Surrogate-model predictions

bulk hexagonal BN, P_N-Sr_B complex
functional: ML-predicted HSE06
equilibrium binding energy at the conduction band's bottom: 0.92 eV

Al2O3 in C2/m, interstitial Cu atoms in charge state +2, θ-phase
functional: estimated HSE06
activation energy for migration: 0.28 eV

4H-SiC in P63mc, first-neighbour pair formed by S substituting for C and Cr at a site normally held by C
functional: ML-predicted HSE06
complex binding energy, Cr_C(-1) + S_C(0) → Cr_C–S_C(-1): 0.58 eV

m-HfO2, Ta-on-Hf substitution next to Ti at a site normally held by Hf
functional: ML-HSE06
binding energy (positive if they attract) (Ta_Hf(0) + Ti_Hf(-1) → Ta_Hf–Ti_Hf(-1)): 0.12 eV

HfZrO4 in Pc, nearest-neighbor pair of a Be interstitial and a V_O vacancy, an ordered alloy
functional: ML-estimated HSE06
binding energy (positive if they attract) (v_O(-1) + Be_i(0) → v_O–Be_i(-1)): 1.22 eV

silicon, Ge-on-Si substitution in the first coordination shell of a single O atom replacing Si
functional: ML-estimated HSE06
binding energy (positive if they attract) (Ge_Si(0) + O_Si(+2) → Ge_Si–O_Si(+2)): 0.25 eV

m-ZrO2, zirconium substituting for oxygen beside fluorine at an oxygen site
functional: ML-predicted HSE06
charge-conserving binding energy for F_O(+1) + Zr_O(+1) → F_O–Zr_O(+2): 0.22 eV

alpha-quartz SiO2, Sc on Si's site next to Sn on Si's site
functional: surrogate HSE06
pair binding energy (Sc_Si(-1) + Sn_Si(0) → Sc_Si–Sn_Si(-1)): -0.12 eV

CaF2 in Fm-3m, Ba on Ca moving with a neighbouring V_Ca in the -2 charge state, fluorite-type
functional: ML-r2SCAN
migration barrier: 2.53 eV

hafnon, HfSiO4, Cu atom at an interstitial site beside a Ti atom occupying a Si site
functional: ML-predicted HSE06
complex binding energy with E_F at mid-gap: 0.39 eV

YF3 in Pnma, interstitial N diffusion, orthorhombic, charge -1
functional: surrogate r2SCAN
migration barrier: 0.8 eV

2H-AlN, nearest-neighbor pair of Ti at an Al site and P at an Al site
functional: estimated HSE06
remark: shallow levels aren't counted
transition level below conduction band (-2/-3): 0.08 eV

wurtzite GaN, C_N-Cl_i pair
functional: surrogate HSE06
binding energy (positive if they attract) (C_N(-1) + Cl_i(+1) → C_N–Cl_i(0)): 1.39 eV

zinc-blende GaAs, Ge_Ga-Ni_i pair
functional: surrogate HSE06
neutral binding energy: 0.06 eV

bixbyite In2O3 in Ia-3, S on O's site next to interstitial H
functional: surrogate HSE06
energy released by the reaction S_O(+2) + H_i(+1) → S_O–H_i(+3): -0.45 eV

C in Fd-3m, +1 state of substitutional Te on the C sublattice diffusing with a C vacancy, diamond-cubic
functional: ML-predicted HSE06
migration barrier: 11.06 eV

bulk 2H-WSe2, Cl-on-Se substitution and Na at a site normally held by W side by side
functional: surrogate HSE06
remark: shallow levels aren't counted
ε(0/-1) above the valence band maximum: 0.47 eV

BeO, P_O-V_O pair in charge state -1, wurtzite
functional: ML-r2SCAN
diffusion barrier: 4.96 eV

zinc-blende InP, O_P substitutional defect and a single Ni interstitial on neighbouring sites
functional: ML-estimated HSE06
remark: shallow levels aren't counted
CBM-referenced depth of ε(+1/0): 0.21 eV

β-Ga2O3 in C2/m, Si on the O sublattice adjacent to the Mo-on-Ga substitution
functional: ML-estimated HSE06
remark: shallow levels aren't counted
energy of the +5/+3 transition above the valence band top: 1.62 eV

bixbyite Sc2O3, Be interstitial and the Ca_Sc substitutional defect on neighbouring sites
functional: estimated HSE06
remark: shallow levels aren't counted
energy of the +1/-1 transition below the conduction band bottom: 0.72 eV

rutile TiO2 in P42/mnm, Fe_i defect adjacent to the Sr-on-Ti substitution
functional: ML-predicted HSE06
remark: shallow levels aren't counted
E_C − ε(-1/-2): 0.15 eV

bulk 2H-MoS2, Li on Mo's site next to interstitial Cl
functional: ML-estimated HSE06
binding energy (positive if they attract) (Li_Mo(-2) + Cl_i(0) → Li_Mo–Cl_i(-2)): 2.16 eV

wurtzite ZnO, K interstitial beside C on the Zn site
functional: estimated HSE06
remark: shallow levels aren't counted
+3/+1 level relative to the VBM: 1.71 eV

Ge in Fd-3m, substitutional Fe on the Ge sublattice diffusing with a Ge vacancy, q = 0, diamond-cubic
functional: ML-estimated r2SCAN
hopping barrier for long-range diffusion: 0.9 eV

crystalline InGaZnO4, with Ga and Zn ordered in rows, La on Ga's site next to Na on Ga's site
functional: ML-estimated HSE06
remark: shallow levels aren't counted
transition level above valence band (0/-1): 0.95 eV